These calculated values have been blurred a little, so none is exact.

For the metastable transition level below conduction band (+5/+4) for N on O's site next to Zr on Sc's site in cubic Sc2O3 (Ia-3) (remark: N_O–Zr_Sc(+5) has rearranged away from the named sites; N_O–Zr_Sc(+5) may not be converged), the approximate HSE06 value is 4.00 eV.
Modelling the Sn_Ge-N_Ge complex in diamond-cubic Ge (Fd-3m, #227) with approximate HSE06, one finds that the binding energy (positive if they attract) (between neutral defects) is 0.32 eV.
Entry for Hf2Au deposited on N-terminated diamond(110) (remark: this method failed its lab check): approximate r2SCAN with HSE06 band edges electron barrier = 2.64 eV.
We report the approximate HSE06 transition level below conduction band (0/-1) for the O_i-Mg_Si complex in beta-Si3N4 (remark: Mg_Si–O_i(0) can rearrange into a lower defect; Mg_Si–O_i can rearrange into a lower defect) as 5.13 eV.
Method: approximate HSE06; property: binding energy (positive if they attract) (between neutral defects); structure: O on N's site next to Zn on Al's site in wurtzite AlN (P63mc); value: about 5.3 eV.
In approximate r2SCAN, the segregation energy (from the interior of Si) associated with substitutional Be on Ge or Si sites at the Si0.5Ge0.5/Si(110) interface (0.6×10¹⁴/cm²) (remark: the alloy is an ordered stand-in) is -0.6 eV.
For the hole barrier from the first layer into the second of InxAl1−xSb (x = 0.875)/InxGa1−xSb (x = 0.75) on In0.875Al0.125Sb(001) (remark: a layer has next to no gap), approximate HSE06 with spin–orbit coupling yields 0.1 eV.
The predicted binding energy (positive if they attract) (between neutral defects) for the N_O-Mg_Hf complex in baddeleyite-type HfO2, using approximate HSE06, is about 2.51 eV.
Density functional theory with approximate r2SCAN+rVV10 puts the unrelaxed work of separation for the Al(111)–ML GaSe interface at about 0.46 J/m².
We consider the O_N-C_N complex in β-Si3N4 (P6_3/m, #176), for which the approximate r2SCAN transition level above valence band (+1/0) is 1.05 eV.
At the approximate r2SCAN+rVV10 with HSE06 band edges level, the hole barrier from the lower sheet into the upper for 1L-Bi2Te2Se/1L-In2Se3-oct (remark: this method failed a lab check: barrier for holes) is about -0.54 eV.
Evaluating the migration barrier (in all three dimensions) for migration of the H interstitial in trigonal GeO2 (P3_121, #152, α-quartz, 1+ charge state) with approximate r2SCAN gives 0.0 eV.
Estimated segregation energy (from the interior of In0.5Ga0.5P) for substitutional As on the P site at the In0.5Al0.5P/In0.5Ga0.5P(001) interface (1.55×10¹⁴/cm²) (approximate r2SCAN): about 0.03 eV.
Going by approximate r2SCAN, the binding energy (positive if they attract) (Ga_Sn(-1) + N_O(-1) → Ga_Sn–N_O(-2)) for the N_O-Ga_Sn complex in alpha-SnO (P4/nmm, #129) should be -0.40 eV.
